Learned estimates of DFT results for possibly hypothetical materials (not calculations).

With ML-DFT-LDA, we obtain for NiNa6Sb2(11-26) surface [R-3m, No. 166] a work function φ of 2.57 eV.

With ML-r2SCAN meta-GGA, we obtain for InRu2B2(2 0 1) surface [P4/mbm, No. 127] a work function φ of 4.74 eV.

Calculations on Pd4Nb6Sc9Se9(1 0 1) surface [P-1, No. 2] with ML-r2SCAN+rVV10 yield a work function φ of 3.59 eV.

With ML-r2SCAN meta-GGA, we obtain for the (100) surface of TaSc2 [Pnma] a work function φ of 3.07 eV.

Calculations on GaZrPd2(1 1 1) surface [Fm-3m, No. 225] with ML-r2SCAN meta-GGA yield a work function φ of 4.75 eV.

Calculations on the (001) surface of Au3Ca [Pmmn] with ML-DFT (PBEsol) yield a work function φ of 3.90 eV.

With ML-r2SCAN meta-GGA, we obtain for Cu2Si6Ni13Mo2Rh2(1 3 1) surface [Cmmm, No. 65] a work function φ of 4.89 eV.

Calculations on NiFe2(1 1 1) surface [Pnma, No. 62] with ML-r2SCAN meta-GGA yield a work function φ of 4.32 eV.